At the ML-r²SCAN level, a (100) slab of Y2Ge (yttrium germanide) (space group Pnnm) shows an E_surf of 1.14 J m-2.